Machine-learning estimates, not calculations

With surrogate r2SCAN+rVV10, we obtain for the niobium(110)/thorium dioxide (111) (fluorite type) interface (remark: this method failed a lab check: a work of adhesion's change between two substrates) a work of separation W_sep of 1.5 J/m^2.

With surrogate r2SCAN+rVV10, we obtain for a cubic MgAu(111)/hexagonal Pt₂Si₃(0001) junction a work of separation W_sep of 2.14 J/m^2.

With surrogate r2SCAN+rVV10, we obtain for a fcc copper(100)/chalcopyrite copper indium telluride (001) junction (remark: this method failed a lab check: work of separation) a work of separation W_sep of 1.71 J/m^2.

Calculations on P4/mmm TiAl(101) on Pnma ThS2(001) with surrogate r2SCAN+rVV10 (remark: this method failed a lab check: work of separation) yield a work of separation W_sep of 1.76 J/m^2.

With surrogate r2SCAN+rVV10, we obtain for an orthorhombic scandium monosilicide (001)/orthorhombic zinc silicon nitride (100) junction (remark: this method failed a lab check: work of separation) a work of separation W_sep of 2.64 J/m^2.

Calculations on a fcc rhodium(100)/half-Heusler lithium zinc nitride (110) junction with surrogate r2SCAN+rVV10 (remark: this method failed a lab check: work of separation) yield a work of separation W_sep of 2.67 J/m^2.

Calculations on Pmn21 WTe2(001) on Cmcm VB(010) with surrogate r2SCAN+rVV10 yield a work of separation W_sep of 1.98 J/m^2.

Calculations on a rhombohedral diyttrium carbide (0001)/cubic ErNiSb(110) junction with surrogate r2SCAN+rVV10 (remark: this method failed a lab check: work of separation) yield a work of separation W_sep of 2.19 J/m^2.

Calculations on a tetragonal Nb₅Se₄(110)/orthorhombic Ir₂Si(100) junction with surrogate r2SCAN+rVV10 yield a work of separation W_sep of 2.61 J/m^2.

Calculations on an orthorhombic dimolybdenum carbide (010)/cubic nickel monoaluminide (111) junction with surrogate r2SCAN+rVV10 yield a work of separation W_sep of 4.47 J/m^2.

With surrogate r2SCAN+rVV10, we obtain for Im-3m Nb(110) on P6/mmm ZrB2(11-20) a work of separation W_sep of 4.56 J/m^2.

With surrogate r2SCAN+rVV10, we obtain for Fd-3m Ge(100) on Fm-3m RbCl(100) a work of separation W_sep of 0.26 J/m^2.